Machine-learning estimates, not calculations

surrogate HSE06 hybrid DFT gives the Br$_{\mathrm{O}}$-F$_{\mathrm{i}}$ complex in monoclinic hafnium(IV) oxide a binding energy E$_{b}$ (positive means attraction) for (Br$_{\mathrm{O}}$-F$_{\mathrm{i}}$)$^{0}$ formed from Br$_{\mathrm{O}}^{1+}$ + F$_{\mathrm{i}}^{1-}$ of 0.8 eV.
ML-HSE06 hybrid DFT predicts that the Se$_{\mathrm{Si}}$-Cu$_{\mathrm{i}}$ complex in diamond cubic elemental silicon (space group Fd-3m, cubic) has a binding energy E$_{b}$ (positive means attraction) for (Se$_{\mathrm{Si}}$-Cu$_{\mathrm{i}}$)$^{1+}$ formed from Se$_{\mathrm{Si}}^{0}$ + Cu$_{\mathrm{i}}^{1+}$ of 0.64 eV.
ML-estimated HSE06 hybrid DFT predicts that the Mn$_{\mathrm{Zn}}$-V$_{\mathrm{O}}$ complex in wurtzite zinc monoxide has a binding energy E$_{b}$ (positive means attraction) for (Mn$_{\mathrm{Zn}}$-V$_{\mathrm{O}}$)$^{2+}$ formed from Mn$_{\mathrm{Zn}}^{0}$ + V$_{\mathrm{O}}^{2+}$ of 0.29 eV.
ML-HSE06 hybrid DFT gives the Ge$_{\mathrm{C}}$-C$_{\mathrm{i}}$ complex in 4H-carborundum a binding energy E$_{b}$ (positive means attraction) for (Ge$_{\mathrm{C}}$-C$_{\mathrm{i}}$)$^{0}$ formed from Ge$_{\mathrm{C}}^{0}$ + C$_{\mathrm{i}}^{0}$ of 0.38 eV.
ML-estimated HSE06 hybrid DFT predicts that the Ca$_{\mathrm{Ga}}$-Co$_{\mathrm{i}}$ complex in hexagonal gallium mononitride has a binding energy E$_{b}$ (positive means attraction) for p-type limit, E$_{F}$ = E$_{v}$ of 1.27 eV.
ML-HSE06 hybrid DFT gives the B$_{\mathrm{Si}}$-V$_{\mathrm{Si}}$ complex in beta-trisilicon tetranitride (space group P6$_{3}$/m, hexagonal) a binding energy E$_{b}$ (positive means attraction) for neutral pair from neutral constituents of 1.29 eV.
ML-predicted HSE06 hybrid DFT predicts that the La$_{\mathrm{Mg}}$-Cl$_{\mathrm{i}}$ complex in rock-salt magnesium monoxide has a binding energy E$_{b}$ (positive means attraction) for E$_{F}$ = E$_{v}$ + E$_{g}$/2 of 0.28 eV.